Machine-learning estimates, not calculations

monoclinic HfO2 (P21/c), Ca on Hf's site next to interstitial N | ML-estimated hybrid DFT (HSE06) (remark: shallow levels aren't counted) | trap level E_t − E_v (3+/+): 0.55 eV